Formula	Symmetry	System	Theory	Remark	Result
amorphous 80.4SiO2-11.7Al2O3-7.8ZrO2 (mol%)	-	-	ML-r2SCAN	a learned potential made the glass	dielectric constant κ (static) 4.89
Mn2FeRh	I-4m2	(100) surface	ML-PBEsol	-	surface energy 2.96 J m-2